Rough figures, taken from calculations and perturbed at random.

The predicted binding energy (positive if they attract) (between neutral defects) for a pair made of the O self-interstitial and an Al atom occupying a Ga lattice site in β-Ga2O3, using approximate hybrid DFT (HSE06), is 0.12 eV.
For Nb4O5(101) grown on AlInN2(110) [wurtzite (10-10)] (remark: this method failed a lab check: work of separation), approximate r2SCAN+rVV10 gives the work of separation as 1.9 J/m².
Note that the approximate DFT (r2SCAN) segregation energy (from the interior of Si0.75Ge0.25) for a substitutional Te impurity (Ge or Si site) at the Si0.75Ge0.25-on-Si(001) interface (at a coverage of 0.84 × 10¹⁴ atoms cm⁻²) (remark: the alloy is an ordered stand-in) is about 0.0 eV.
Note on the Ge/Si(001) heterojunction with F incorporated interstitially at the interface (at a coverage of 1.69 × 10¹⁴ atoms cm⁻²): energy relative to the main interface site (as an interstitial, in the interior of Si) with approximate hybrid DFT (HSE06) is 0.1 eV.
The approximate hybrid DFT (HSE06) value of the metastable transition level above valence band (0/-1) for a pair made of a Sc vacancy and an Al atom occupying a Sc lattice site in cubic Sc2O3 (Ia-3) is about 2.22 eV.
What does approximate DFT (r2SCAN) give for the energy relative to the main interface site (in place of Si, in the third atomic layer of Si) of Zn in place of Ge or Si at the interface of Si0.75Ge0.25 on Si(110) (1.19×10¹⁴ per cm²) (remark: the alloy is an ordered stand-in)? about 0.1 eV.
In approximate DFT (r2SCAN), the lowest energy found relative to the nearest pair (charge -1, 3.98 Å apart) associated with a pair made of a Ti atom occupying a Mo lattice site and a Cl atom occupying a S lattice site in molybdenite (MoS2) (P6_3/mmc) is about 0.4 eV.
Checked the approximate DFT (r2SCAN) lowest energy found relative to the nearest pair (charge +1, 4.37 Å apart) for a pair made of a Ti atom occupying an Al lattice site and a Ga atom occupying an Al lattice site in AlN and got 0.1 eV.
Estimated transition level below conduction band (-1/-2) for a pair made of a Ga atom occupying a Si lattice site and a Ga atom occupying a Si lattice site in α-quartz SiO2 (P3_221) (approximate hybrid DFT (HSE06)): about 4.6 eV.
Here the segregation energy (from the interior of Si0.75Ge0.25) for a substitutional Pb impurity (Ge or Si site) at the Si0.75Ge0.25-on-Si(001) interface (at a coverage of 0.84 × 10¹⁴ atoms cm⁻²) (remark: the alloy is an ordered stand-in) is given by approximate DFT (r2SCAN) as 0.0 eV.
